Neural-network predictions for possibly hypothetical materials (not simulated directly):

Crystal & Symmetry & Theory & Total (electronic + ionic) dielectric constant \\
\hline
hexagonal copper(I) thiocyanate & P6_3mc & ML-r2SCAN meta-GGA & 5.38 \\